| formula | symmetry | functional | abs. cross section per particle volume (small sphere in water, 400–700 nm) [μm²/μm³] |
|---|---|---|---|
| Ti2Pd3Cu2 | #12 | ML-DFT (r2SCAN) | 9.8 |
| La3Al4P3Pt13 | #162 | ML-DFT (r2SCAN) | 15.9 |
| Ni2HfSi | #194 | ML-DFT (r2SCAN) | 11.0 |
| Ti2Si | #189 | ML-DFT (r2SCAN) | 15.3 |
| Hf4Ir3PdRh4 | #166 | ML-DFT (r2SCAN) | 12.1 |
| Sr3Cu3SiNi12As9Se3 | P21/m | ML-DFT (r2SCAN) | 22.4 |
| VCrPd4 | #182 | ML-DFT (r2SCAN) | 11.8 |
| Rh3MoGe | #15 | ML-DFT (r2SCAN) | 8.16 |
| Mn9CuGe2 | #123 | ML-DFT (r2SCAN) | 14.9 |
| Y2RhIr | P4/mmm | ML-DFT (r2SCAN) | 25.0 |
| RbW16O42(P2O7)2 | #12 | ML-r2SCAN+U | 2.59 |
| La3Y2Ca3 | #71 | ML-DFT (r2SCAN) | 27.4 |